# Values estimated by a neural network for materials that may not exist

bismuth oxyfluoride (P2_1/c, no. 14), F-on-O antisite defect (F_O), in the growth that favours it most by ML-r2SCAN with HSE06 band edges (remark: further charges may be stable) => defect formation enthalpy with the Fermi energy at midgap -0.1 eV
calcium zinc silicide (Ca2ZnSi2) (C2/m, no. 12), (310) surface by ML-RPBE => nitrogen adsorption energy calculated with the RPBE functional -0.6 eV
germanium nitride (Fd-3m, no. 227) by ML-G0W0 with spin-orbit coupling => estimated electronic band gap 3.7 eV
(001)-oriented W4O3S6 surface (P2_1/m, no. 11) by ML-r2SCAN+D4 => surface energy σ 0.1 J/m2
potassium copper telluride (KCuTe2) (P4_2/ncm, no. 138) by ML-r2SCAN and r2SCAN+rVV10 => optical permittivity ε_opt 10
CaAlO4B (Ccc2, no. 37), O interstitial (O_i) by ML-r2SCAN with HSE06 band edges (remark: further charges may be stable) => (0/+) thermodynamic transition level above the valence band edge 1.2 eV
a-Si0.5La0.5O0.803N0.631 by ML-r2SCAN with HSE06's shift (remark: a learned potential made the glass; this method failed a lab check) => estimated optical band gap (Tauc) 3.9 eV
Li3LuI6 (C2) by ML-HSE => estimated electronic band gap 4.4 eV
ordered Mg0.5Zn0.5Cu3Pd (C2/m, no. 12) by ML-r²SCAN => bulk elastic modulus 140 GPa
amorphous SiO2/HfO2 with an oxide layer of 50% Mg and 50% Sn by ML-r²SCAN (remark: a learned potential made the glass; this method failed a lab check; the HfO2 is largely crystalline) => ΔV_th -0.16 V
β-Al0.75In0.5Ga0.75O3/β-AlGaO3 heterojunction on a (001) β-Al0.25Ga1.75O3 substrate by an ML model of a dielectric-dependent hybrid + SOC (remark: this method failed a lab check) => valence-band edge of the first layer above that of the second layer 0.3 eV
Hf-Pd-Au compound Hf2Pd3Au4 (C2/m, no. 12), (100) surface by ML-RPBE => carbon adsorption energy calculated with the RPBE functional 3.3 eV